# Estimates from a network trained on simulations for real and hypothetical materials (not first-principles results)

Compound; Space group; Case; Functional; Migration energy [eV]
YIr2B; P6222, No. 180; vacancy-mediated Ir self-diffusion, path: the easiest; ML-r2SCAN on a learned potential's paths; 2.34
Eu5Si3H; I4/mcm, No. 140; vacancy-mediated H self-diffusion, path: the easiest; ML-r2SCAN on a learned potential's paths; 1.20
ordered Cs0.25Na0.25Li1.5Si2O5; P-1, No. 2; vacancy-mediated Li self-diffusion, ion charge: 2, path: the easiest; ML-r2SCAN on a learned potential's paths; 0.96
Ti5B4S3; P63/mmc, No. 194; Ti_i migration, path: the easiest; ML-r2SCAN on a learned potential's paths; 1.69
Cd2ZnGeTe4; P-6, No. 174; Cd_i migration, path: the easiest; ML-r2SCAN+rVV10 on a learned potential's paths; 0.37
BaZn2P2; Pnma; Ba migration by the vacancy mechanism, charge: 3, path: the easiest; ML-r2SCAN+rVV10 on a learned potential's paths; 1.40
TlGa3Sb4; P-43m, No. 215; Tl_i migration, ion charge: 3, path: the easiest; ML-r2SCAN+rVV10 on a learned potential's paths; 0.56
SrSbO2Cl; Cmcm, No. 63; vacancy-mediated Cl self-diffusion, ion charge: 3, path: the easiest; ML-r2SCAN on a learned potential's paths; 0.87
zinc-blende MgS; -; vacancy-mediated Mg self-diffusion, ion charge: 2, path: the easiest; ML-r2SCAN+rVV10 on a learned potential's paths; 0.83
Ra2CuO3; Pm, No. 6; vacancy-mediated Ra self-diffusion, ion charge: 2, path: the easiest; ML-r2SCAN on a learned potential's paths; 1.25
ordered TcSe1.5S0.5; P-1, No. 2; vacancy-mediated Se self-diffusion, ion charge: 1, path: the easiest; ML-HSE06 on a learned potential's paths; 1.60
Ce6Si3O2; C2/m, No. 12; O_i migration, path: the easiest; ML-r2SCAN on a learned potential's paths; 1.12
Fe3Pd; Fm-3m, No. 225; vacancy-mediated Fe self-diffusion, path: the easiest; ML-r2SCAN on a learned potential's paths; 0.66
Na2Nb2CuBTe6; P-42m, No. 111; Nb_i migration, ion charge: 2, path: the easiest; ML-HSE06 on a learned potential's paths; 0.86
ZrRhP; Pnma, No. 62; P_i migration, path: the easiest; ML-r2SCAN on a learned potential's paths; 1.61
Hf2Ta2C3; C2/m, No. 12; C_i migration, path: the easiest; ML-r2SCAN on a learned potential's paths; 2.29
Ag2Ho2B2TeO10; P21/c, No. 14; vacancy-mediated Ag self-diffusion, ion charge: 1, path: the easiest; ML-r2SCAN on a learned potential's paths; 0.60
MoB2; R-3m, No. 166; vacancy-mediated B self-diffusion, path: the easiest; ML-r2SCAN on a learned potential's paths; 1.07
Ca2TiNb2O9; P21/c, No. 14; vacancy-mediated O self-diffusion, ion charge: 2, path: the easiest; ML-HSE06 on a learned potential's paths; 0.76
Sr3SnOSe4; Pa-3; O migration by the vacancy mechanism, charge: -2, path: the easiest; ML-HSE06 on a learned potential's paths; 1.00
WIr3; P63/mmc, No. 194; vacancy-mediated Ir self-diffusion, path: the easiest; ML-r2SCAN on a learned potential's paths; 3.07
Ca5RaO6; C2/m, No. 12; vacancy-mediated O self-diffusion, ion charge: -2, path: the easiest; ML-r2SCAN on a learned potential's paths; 1.02
Y4ZnIn3; P4/mmm, No. 123; Y_i migration, path: the easiest; ML-r2SCAN on a learned potential's paths; 0.42
LaScO3; R-3c, No. 167; vacancy-mediated O self-diffusion, ion charge: -2, path: the easiest; ML-r2SCAN on a learned potential's paths; 0.44